Task: estimate the ML-DFT (r2SCAN) result for CdHNaO4Si [No. 19] (temperature: 300 K).
Answer: percentage contribution of four-phonon processes to the scattering of heat-carrying phonons 14.2